Approximate values from a learned model for materials that may not exist:

- CoLa2Se [Cmcm]: ML-r2SCAN+rVV10 cohesion energy 5.16 eV per atom
- C14F32N2P2Te8 [P-1]: ML-r2SCAN+rVV10 elastic constant C44 8.1 GPa
- HgMg2Te3 [Fm-3m]: ML-HSE06+D3 average volume per atom 26.2 Å^3/atom
- body-centered cubic Li(110)/B1 CdO(100), lattice match 2: ML-r2SCAN+rVV10 shortest nearest-neighbour distance across the interface 1.83 Å
- IrSc6Zn12 [R-3]: ML-r²SCAN absorptive part of the interband relative permittivity at 0.5 eV 93
- BiN48Sc15W16 [R3]: ML-r2SCANh average volume per atom 11.8 Å^3/atom
- Be2LaN3 [Immm]: ML-r²SCAN Poisson's ratio (μ) 0.257
- Am6O12Pu [R-3]: ML-r2SCAN+U spectral reflectance R(λ) at 633 nm 13.8 %
- GeSe7Ta2 [P42/mmc]: ML-r2SCAN+rVV10 density 6.92 g/cm³
- Ni2N2F [C2/c]: ML-r²SCAN specific heat at constant volume at 298 K 0.608 J/g·K
- GaGeLiN4Sn [Pc]: ML-r2SCANh magnetization M 0.000 μB per atom
- Pm-3m KZnF3(110) on P63mc InN(11-20): ML-r2SCAN+rVV10 potential step due to the interface dipole 0.35 eV